1. tetragonal ordered CaSn0.5Si0.5As2 (space group I-4): ML-HSE06 hybrid DFT optical permittivity ε_opt 9.0
2. monoclinic Ge(CO3)2 (space group P21/c): ML-r2SCAN meta-GGA clamped-ion permittivity ε∞ computed with the r2SCAN functional 2.81
3. triclinic Ca4Al3CrGeBO14 (space group P1): ML-r2SCAN+U and HSE06 optical permittivity ε_opt 3.03
4. monoclinic Rb3AlO3 (space group P21/c): ML-r2SCAN meta-GGA optical permittivity ε_opt 2.76
5. tetragonal Cu2CoGeSe4 (space group I-4): ML-r2SCAN meta-GGA clamped-ion permittivity ε∞ computed with the r2SCAN functional 13.0
6. CrV3(PO4)6 (space group R3): ML-HSE06 hybrid DFT optical permittivity ε_opt 4.42
7. trigonal PbBiPSe5 (space group P31): ML-r2SCAN meta-GGA clamped-ion permittivity ε∞ computed with the r2SCAN functional 9.6
8. orthorhombic AcInO3 (space group Pna21): ML-r2SCAN meta-GGA optical permittivity ε_opt 4.36
9. MnS (space group Fm-3m): ML-HSE06 hybrid DFT optical permittivity ε_opt 6.93
10. C13H7F6N5 (space group C2/c): ML-r2SCAN meta-GGA clamped-ion permittivity ε∞ computed with the r2SCAN functional 2.71
11. Ba3SrO4 (space group R3m): ML-r2SCAN meta-GGA optical permittivity ε_opt 3.77
12. monoclinic FePTe4·Li2Te (space group C2/c): ML-r2SCAN+U and HSE06 optical permittivity ε_opt 10.1